Surrogate-model predictions

Pm-3m LaSn3(110) on P6/mmm LaZn5(0001) by estimated r²SCAN+rVV10 → work of separation 1.99 J/m²
Tc(10-11)/ZnGa<sub>2</sub>Se<sub>4</sub>(001) junction by estimated r²SCAN+rVV10 (remark: this method failed a lab check: work of separation) → work of separation 2.9 J/m²
TiGe<sub>2</sub>(111)/Ge(100) junction by estimated r²SCAN+rVV10 (remark: this method failed a lab check: work of separation) → work of separation 1.58 J/m²
P63/mmc Ru(0001) on R-3c ZnCO3(10-14) by estimated r²SCAN+rVV10 (remark: this method failed a lab check: work of separation) → work of separation 0.82 J/m²